Machine-learning estimates, not calculations

ML-estimated HSE06 run on w-AlN, As–vacancy complex (As_{Al}–V_{N}) (remark: shallow levels aren't counted) finished: transition level ε(0/-) measured down from the CBM = 1.64 eV